To the reader: each result here is what a machine-learned model estimates the named functional would give, not a calculation or measurement. Some random noise has been added.

Property: segregation energy (energy change on moving the dopant from inside the semiconductor to its most stable interface site); system: an interstitial Cr atom in the interfacial region of V5Si3 (relaxed from COD 1539602)/SiGe(001) (remark: an idealized interface); ML-r2SCAN value: -3.3 eV.
The ML-r2SCAN result for the interfacial segregation energy of the Zn-on-Si substitution at the interface that SiGe(001) forms with ZrC (remark: an idealized interface) is -1.5 eV.
Checked the ML-r2SCAN segregation energy per dopant atom for substitutional Se at the EuSi2 (ThSi2 type)/SiGe(001) interface (remark: an idealized interface) and got -1.68 eV.
What does ML-r2SCAN give for the segregation energy (dopant energy at the best interface site minus that inside the semiconductor) of substitutional In at the boundary between Si(110) and a film of Sr5Ge3 (relaxed from COD 8101451) (remark: an idealized interface)? -1.89 eV.
For reference, the ML-r2SCAN segregation energy (dopant energy at the best interface site minus that inside the semiconductor) for the Ca5Ge3/Si(110) heterointerface hosting the Fe interstitial (remark: an idealized interface) is about -1.6 eV.
The ML-r2SCAN value of the segregation energy per dopant atom for Ge on a host lattice site sitting between the VCoSi (relaxed from COD 8102916) film and the Si(111) surface (remark: an idealized interface) is 0.0 eV.
With exchange and correlation described by ML-r2SCAN, the interface segregation energy (referenced to the dopant inside the semiconductor, negative if the best interface site attracts it) for interstitial Co at the interface between Ir2Si (Co2Si type) and Si(111) (remark: an idealized interface) is -1.34 eV.
The predicted interfacial segregation energy for an interface between YPt2 (relaxed from COD 2310882) and Si(110) containing Ru at an interstitial site (remark: an idealized interface), using ML-r2SCAN, is -2.4 eV.
Modelling one Se atom in place of a host Si atom at the YCu5/Si(001) interface (remark: an idealized interface) with ML-r2SCAN, one finds that the segregation energy (minimum dopant energy over interface sites minus its energy within the semiconductor) is -2.5 eV.
Based on ML-r2SCAN, the interface segregation energy (referenced to the dopant inside the semiconductor, negative if the best interface site attracts it) for Se on the Si sublattice where Bi meets Si(001) (remark: an idealized interface) is estimated at -1.9 eV.
For reference, the ML-r2SCAN segregation energy per atom (most stable interface position minus a position inside the semiconductor) for the Te-on-Si substitution at the interface of LaIr5 on Si(111) (remark: an idealized interface) is about -1.25 eV.
